{"compound": "monoclinic ScAlCr2S6", "space_group": "C2", "method": "ML-r2SCAN+rVV10", "remark": "without LO-TO splitting", "highest zone-center phonon frequency [cm-1]": 397}